ML estimates for known or invented materials:

La₉Si₈Ni₆As₄ in Pma2 was studied in ML-r²SCAN, where its sunlight absorbed by an opaque piece equals 51.2 %.

Within ML-r²SCAN, K₃Fe₂GaO₆ in P2₁ is found to have an electron mass (along c) of 14.2 m_e.

Within ML-r²SCAN, Ta₁₄WIr in Cmmm is found to have an interband ε2 (5 eV) of 14.1.

MgCdGe₂P₄ in I4̄ was studied in ML-r²SCAN, where its minimum lattice thermal conductivity equals 0.84 W/(m K).

Within ML-r²SCAN, SrAu2GaGe in P4/nmm is found to have an interband ε2 (1.25 eV) of 19.8.

Zn (0001) in contact with MgGa₂O₄ (001) was studied in ML-r2SCAN+rVV10, where its spacing equals 2.74 Å.

Within ML-r²SCAN, Co₂TiPd in Fm3̄m is found to have an interband ε2 (1 eV) of 27.6.

PAg₂ZnIn in Imm2 was studied in ML-r²SCAN, where its unscreened plasma energy of free electrons equals 4.66 eV.